ML-HSE06 + SOC gives InAs/In0.3125Al0.6875As0.5Sb0.5 on GaAs(110) (remark: this method failed a lab check) a conduction-band edge of the second layer above that of the first layer of 0.60 eV.
ML-HSE06 hybrid DFT gives La(HCO$_2$)$_3$ (lanthanum formate) in No. 160 a high-frequency dielectric constant of 2.75.
ML-DD-r2SCANH with spin-orbit coupling gives Hg$_3$K$_2$Si$_2$S$_8$ in No. 2 an estimated band gap of 3.49 eV.
ML-r2SCAN+rVV10 predicts that YAuBaTe$_3$ in No. 63 has a hole effective mass of 0.38 m_0.
an ML model of a dielectric-dependent hybrid + SOC predicts that a NaTaO$_3$/Ag$_{0.5}$K$_{0.5}$TaO$_3$ heterostructure grown on Sr$_{0.5}$Pb$_{0.5}$SnO$_3$(001) (remark: this method failed a lab check) has a conduction-band edge of the second layer above that of the first layer of -0.20 eV.
ML-r2SCAN+rVV10 predicts that Im-3m Nb(100) on R-3m NaN3(01-12) (remark: this method failed a lab check) has a separation work of 2.04 J/m2.
ML-r2SCAN meta-GGA gives glassy (Lu$_2$O$_3$)$_{0.37}$(HfO$_2$)$_{0.63}$ (remark: a learned potential made the glass) a total dielectric constant (electronic + ionic) of 16.9.
ML-r2SCAN meta-GGA gives ScZnNaF$_6$ in No. 163 a hole effective mass of 21.0 m_0.